ML estimates for possibly hypothetical materials (not calculations).

Ca3Y2Sc2Si13 in P-3m1
functional: ML-r²SCAN
plasma frequency: 3.16 eV

Mo4Sc2Si5 in Ibam, No. 72
functional: ML-r²SCAN
plasma frequency: 2.03 eV

Mg3Rh4Sr in R-3m, No. 166
functional: ML-r²SCAN
plasma frequency: 5.19 eV

Rh5ZnZr6 in Immm, No. 71
functional: ML-r²SCAN
plasma frequency: 3.95 eV

Y4InGe3 in Pmm2
functional: ML-r²SCAN
plasma frequency: 3.32 eV

Ga8IrNi2 in C2/m, No. 12
functional: ML-r²SCAN
plasma frequency: 4.78 eV

Sr5DyMnNi2Pt8 in I4/mcm
functional: ML-r²SCAN
plasma frequency: 2.55 eV

BiRh2Sr5 in I4/mcm, No. 140
functional: ML-r²SCAN
plasma frequency: 1.78 eV

U3Ni7B2 in P63/mmc
functional: ML-r²SCAN
plasma frequency: 1.77 eV

Ga3Mg2Y in P-3m1, No. 164
functional: ML-r²SCAN
plasma frequency: 5.71 eV

AsNiP in P2_1/c, No. 14
functional: ML-r²SCAN+rVV10
plasma frequency: 2.72 eV

Co6In5Nb in Cmmm, No. 65
functional: ML-r²SCAN
plasma frequency: 2.64 eV

In3NiSi4 in R3, No. 146
functional: ML-r²SCAN
plasma frequency: 3.96 eV

NbRh4Sc3 in P4/mmm, No. 123
functional: ML-r²SCAN
plasma frequency: 4.31 eV

LaNi2Sb2Sr in P-3m1, No. 164
functional: ML-r²SCAN
plasma frequency: 3.09 eV

Au15CaCu6Ga in P-1, No. 2
functional: ML-r²SCAN
plasma frequency: 5.27 eV